ML-r²SCAN predicts that ZrV3AgTeO12 (P1) has a single-crystal elastic constant C12 of 29 GPa.
ML-r2SCAN+rVV10 predicts that monoclinic V2RuSe6 (C2/m) has a single-crystal elastic constant C12 of 21 GPa.
ML-r²SCAN predicts that tetragonal CaPd2CP (I4mm) has a single-crystal elastic constant C12 of 73 GPa.
ML-r²SCAN predicts that tetragonal SmVTaSi2 (I-4m2) has a single-crystal elastic constant C12 of 128 GPa.
ML-r²SCAN predicts that rhombohedral BaGa2SnO6 (R-3) has a single-crystal elastic constant C12 of 102 GPa.
ML-r²SCAN gives orthorhombic Pd3Co (Immm) a single-crystal elastic constant C12 of 153 GPa.
ML-r2SCAN+rVV10 predicts that tetragonal MgAl2Te4 (I-42m) has a single-crystal elastic constant C12 of 30 GPa.
ML-r²SCAN predicts that orthorhombic NdCoSi2 (Cmcm) has a single-crystal elastic constant C12 of 80 GPa.
ML-r²SCAN predicts that rhombohedral RhBiO3 (R-3c) has a single-crystal elastic constant C12 of 156 GPa.
ML-r²SCAN gives monoclinic Ba8In6O17 (C2/m) a single-crystal elastic constant C12 of 67 GPa.
ML-r²SCAN gives La2VBiN (Cmcm) a single-crystal elastic constant C12 of 43 GPa.
ML-r²SCAN gives Y2Nb4ZnAg5 (C2) a single-crystal elastic constant C12 of 86 GPa.
ML-r²SCAN predicts that tetragonal Sc4MgAg5 (P4/mmm) has a single-crystal elastic constant C12 of 71 GPa.
ML-r²SCAN gives TiAl2GeF12 (Pc) a single-crystal elastic constant C12 of 13 GPa.
ML-r²SCAN gives hexagonal BaCo2Al9 (P6/mmm) a single-crystal elastic constant C12 of 58 GPa.
ML-r²SCAN gives cubic ZrMnRuSb (F-43m) a single-crystal elastic constant C12 of 111 GPa.